Surrogate-model predictions

Q: What does ML-HSE06 give for a nearest-neighbor pair of interstitial O and La on the Hf site in polar orthorhombic HfO2?
A: The defect-pair binding energy for La_Hf(-1) + O_i(-2) → La_Hf–O_i(-3) is 0.37 eV.

Q: What does estimated HSE06 give for S occupying one O site adjacent to Ba on the Ga sublattice in InGaZnO4 (P2/m) (an ordered alloy)?
A: The Fermi-level-dependent binding energy at the valence band's top is 1.51 eV.

Task: estimate the surrogate HSE06 result for Mo substituting for Ga paired with an O interstitial in wurtzite GaN (P63mc).
Answer: binding energy when E_F lies at the conduction band's bottom 1.01 eV

Q: What does ML-estimated HSE06 give for S substituting for O and La at a site normally held by Ga side by side in β-Ga2O3 (C2/m)?
A: The charge-conserving binding energy for La_Ga(0) + S_O(+2) → La_Ga–S_O(+2) is 0.25 eV.

Q: What does ML-predicted HSE06 give for an interstitial Cr atom and a single O vacancy on neighbouring sites in alpha-Al2O3?
A: The binding energy of the neutral pair is 1.61 eV.

Q: What does ML-estimated HSE06 give for Si-site vanadium adjacent to C-site Be in 4H-silicon carbide?
A: The binding energy (positive if they attract) (Be_C(-1) + vanadium_Si(0) → Be_C–vanadium_Si(-1)) is 1.69 eV.

Task: estimate the surrogate HSE06 result for the 1NN complex of Ti substituting for Cd with a single Te atom replacing Cd in zinc-blende CdTe (F-43m).
Answer: pair binding energy (Te_Cd(0) + Ti_Cd(0) → Te_Cd–Ti_Cd(0)) 0.24 eV

Q: What does ML-HSE give for a vanadium interstitial complexed with a Ni interstitial in bixbyite In2O3 (Ia-3)?
A: The pairing energy for Ni_{i}^0 + vanadium_{i}^+ ⇌ (Ni_{i}–vanadium_{i})^+ (energy released on pairing) is 0.4 eV.